About these data: all values are estimated by a machine-learned model of the named method and are neither calculated nor measured. Some random noise has been added.

Density functional theory with ML-predicted r2SCAN puts the work of separation for the interface between Pd(001) and Sr-ended orthorhombic perovskite-type SrHfO3(101) containing 1.2e15 atoms/cm² of Al (remark: not checked against measurements) at 1.3 J/m².
The ML-predicted r2SCAN+rVV10 data give the relaxed separation work for MoB2(10-14) (rhombohedral MoB2 structure) covered first with 1.2e15 atoms/cm² of O and then with Mg(0001) (remark: this method has passed no lab check, and failed one on pairs that react) as 1.12 J/m2.
ML-predicted r2SCAN+rVV10 puts the relaxed separation work for W(110) on TiN(110) (rock salt structure) with C at a dose of 9.9e14 cm^-2 trapped beneath the film (remark: this method has passed no lab check, and failed one on pairs that react) at 3.5 J/m2.
ML-predicted r2SCAN relaxed interfacial work of separation for an interface holding F at a coverage of 1 ML between Ta(110) and AlF3(01-12) (rhombohedral trifluoride structure) (remark: not checked against measurements): 0.77 J/m².
The entry for the Nb(110)/Ta-ended CuAl2-type Ta2B(001) interface after the addition of 6.0e14 B atoms per square centimetre (remark: this method has passed no lab check, and failed one on pairs that react) records the ML-predicted r2SCAN+rVV10 work of adhesion (energy per area to part the interface into relaxed surfaces, leaving the impurity where the energy is lower) as 4.7 J/m².
The predicted interfacial work of separation for the Ta(110)/tetragonal zirconia-type HfO2(101) boundary decorated with 5.9 atoms/nm² of H (remark: not checked against measurements), using ML-predicted r2SCAN, is 0.9 J/m2.
